Machine-learning estimates, not calculations

w-AlN, Cd at an Al site paired with an extra, interstitial N atom / ML-estimated HSE06 / Fermi-level-dependent binding energy at mid-gap 0.23 eV
rhombohedral LaAlO3, Nb replacing an Al atom paired with P in place of one La atom / surrogate HSE06 / equilibrium binding energy at the valence band's top 0.03 eV
Si-I, Ru on the Si sublattice adjacent to C on the Si sublattice / ML-estimated HSE06 (remark: shallow levels aren't counted) / CBM-referenced depth of ε(+1/0) 0.47 eV
α-Al2O3, Be_Al-V_Al pair / surrogate HSE06 / binding energy (positive if they attract) (Be_Al(-1) + v_Al(0) → Be_Al–v_Al(-1)) 0.74 eV